Surrogate-model predictions

Crystal  Symmetry  Case  Theory  Remark  Result
HfZrO₄  Pc, #7  Feᵢ–C_Hf pair, ordered arrangement of the alloy atoms  estimated HSE06  shallow levels aren't counted  (+5/+4) CTL above the VBM 0.55 eV
WS2  P63/mmc  Cl migration by the interstitial mechanism, bulk 2H, charge +1  ML-predicted HSE06  -  migration barrier 0.66 eV
monoclinic ZrO₂  P2₁/c, #14  Fᵢ–Ba_Zr pair  estimated HSE06  -  Eb for Ba_Zr⁻² + Fᵢ⁻¹ ⇌ (Ba_Zr–Fᵢ)⁻³ (energy released on pairing) 0.47 eV
Y₂O₃  Ia-3, #206  diffusion of interstitial chlorine, bixbyite, charge state -1  ML-HSE06  -  migration barrier 1.55 eV
ceria (CeO2)  Fm-3m  Cu on Ce's site next to interstitial Mn  surrogate HSE06  -  Eb for Cu_Ce⁻¹ + Mnᵢ⁺⁴ ⇌ (Cu_Ce–Mnᵢ)⁺³ (energy released on pairing) 2.67 eV
InP  -  Na_In–As_P pair  ML-predicted HSE06  -  Eb for neutral pair from neutral constituents (energy released on pairing) 0.47 eV
Cu₂O  Pn-3m, #224  diffusion of interstitial iron, cuprite, charge state +2  ML-r2SCAN  -  migration barrier 0.38 eV
cubic BAs  -  Niᵢ–Mnᵢ pair  estimated HSE06  -  Eb for Mnᵢ⁰ + Niᵢ⁰ ⇌ (Mnᵢ–Niᵢ)⁰ (energy released on pairing) 0.32 eV
AlN  -  Crᵢ–Cl_N pair  ML-HSE06  -  Eb for Cl_N⁺² + Crᵢ⁺¹ ⇌ (Cl_N–Crᵢ)⁺³ (energy released on pairing) -1.16 eV
MgO  -  Sc_Mg–Ga_Mg pair  ML-estimated HSE06  -  Eb for neutral pair from neutral constituents (energy released on pairing) 1.5 eV
beta-Ga₂O₃  -  Si_O–Li_Ga pair  ML-HSE06  shallow levels aren't counted  (+4/+2) CTL above the VBM 2.52 eV
C  Fd-3m, #227  Si_C–N_C pair  ML-estimated HSE06  shallow levels aren't counted  (0/-1) CTL above the VBM 4.3 eV
α-quartz GeO₂  P3₁21, #152  Sr_Ge–S_O pair  ML-predicted HSE06  -  Eb for S_O⁺² + Sr_Ge⁰ ⇌ (S_O–Sr_Ge)⁺² (energy released on pairing) 4.51 eV
Ge  -  Si_Ge–F_Ge pair  estimated HSE06  shallow levels aren't counted  (+1/0) CTL above the VBM 0.42 eV
4H-SiC  -  O_Si–B_C pair  ML-HSE06  shallow levels aren't counted  (0/-1) CTL below the CBM 1.15 eV
monoclinic HfO2  P21/c  Al on Hf's site next to P on Hf's site  surrogate HSE06  -  Eb for Al_Hf⁺¹ + P_Hf⁺¹ ⇌ (Al_Hf–P_Hf)⁺² (energy released on pairing) 0.68 eV
corundum (Al₂O₃)  -  Sn_Al–I_O pair  ML-estimated HSE06  -  Eb for I_O⁺¹ + Sn_Al⁺¹ ⇌ (I_O–Sn_Al)⁺² (energy released on pairing) -0.27 eV
HfSiO4  I41/amd  La on Hf's site next to interstitial H  ML-predicted HSE06  shallow levels aren't counted  (0/-2) CTL below the CBM 2.19 eV
ZnO  -  Fᵢ–Ge_Zn pair  surrogate HSE06  -  Eb for EF at the VBM (energy released on pairing) 0.22 eV
GaSb  -  complex of an interstitial vanadium atom and beryllium at the gallium position  ML-estimated HSE06  -  Eb for Be_Ga⁻¹ + vanadiumᵢ⁺¹ ⇌ (Be_Ga–vanadiumᵢ)⁰ (energy released on pairing) 0.44 eV
β-Si₃N₄  P6₃/m, #176  Y_Si–Na_Si pair  ML-HSE06  shallow levels aren't counted  (-2/-3) CTL above the VBM 2.8 eV
rhombohedral LaAlO₃  R-3c, #167  C_O–Ag_Al pair  ML-estimated HSE06  -  Eb for Ag_Al⁰ + C_O⁺⁶ ⇌ (Ag_Al–C_O)⁺⁶ (energy released on pairing) 1.51 eV
GaN  -  Mg_Ga–Ag_Ga pair  ML-HSE06  -  Eb for neutral pair from neutral constituents (energy released on pairing) 0.62 eV
CdTe  -  diffusion of interstitial antimony, charge state 0  ML-predicted r2SCAN  -  migration barrier 0.53 eV
rutile SnO₂  P4₂/mnm, #136  Cuᵢ–Cᵢ pair  ML-predicted HSE06  shallow levels aren't counted  (+6/+5) CTL above the VBM 0.29 eV
α-SnO  P4/nmm, #129  Na_Sn–In_Sn pair  ML-estimated HSE06  -  Eb for EF at the CBM (energy released on pairing) -0.25 eV
AlAs  -  complex of an interstitial vanadium atom and an interstitial hydrogen atom  surrogate HSE06  -  Eb for neutral pair from neutral constituents (energy released on pairing) 2.43 eV
BN  F-43m, #216  Na_B–La_B pair  ML-estimated HSE06  -  Eb for La_B⁰ + Na_B⁻¹ ⇌ (La_B–Na_B)⁻¹ (energy released on pairing) 1.41 eV
antiferrodistortive SrTiO₃  -  Zn_Sr–Sn_Ti pair  ML-predicted HSE06  shallow levels aren't counted  (0/-2) CTL above the VBM 3.32 eV
Si  -  Pd_Si–N_Si pair  ML-HSE06  -  Eb for neutral pair from neutral constituents (energy released on pairing) 1.55 eV
A-type La₂O₃  -  v_O–Ta_La pair  estimated HSE06  -  Eb for Ta_La⁺² + v_O⁰ ⇌ (Ta_La–v_O)⁺² (energy released on pairing) 0.4 eV
CuAu-I ordered InGaAs₂  -  Fe_Ga–B_In pair, ordered arrangement of the alloy atoms  surrogate HSE06  shallow levels aren't counted  (0/-1) CTL above the VBM 0.37 eV